Surrogate-model predictions

{"compound": "Fd-3m NdMg2(110) on I-4 Ni3P(110)", "method": "surrogate r²SCAN+rVV10", "ideal work of separation (W_sep) [J/m^2]": 2.71}
{"compound": "P6/mmm ZrB2(0001) on Fd-3m CoAl2O4(111)", "method": "surrogate r²SCAN+rVV10", "remark": "this method failed a lab check: work of separation", "ideal work of separation (W_sep) [J/m^2]": 2.54}